# A fitted model's guesses (not calculations)

1. SnHgRb₂Te₄ (I-42m, #121): ML-HSEsol ε(0) 10.7
2. Al2InGa2AgTe8 (P-1): ML-r²SCAN and r²SCAN+rVV10 ε(0) 11.3
3. Bi₃BRu₄O₁₆ (P-1, #2): ML-r²SCAN and PBEsol+U ε(0) 55.5
4. NbSrAsO₆ (P312, #149): ML-DFT-r2SCAN ε(0) 16.1
5. CoLu2O4 (C2/c): ML-r²SCAN+U and HSE06 ε(0) 14.7
6. AlPr₂O₃N (Immm, #71): ML-DFT-r2SCAN ε(0) 31.9
7. HfTiCaBaO₆ (F-43m, #216): ML-PBE0 ε(0) 102
8. Pt₂Ag₂In₄SeS₁₁ (Pmn2₁, #31): ML-r²SCAN and r²SCAN+rVV10 ε(0) 14.0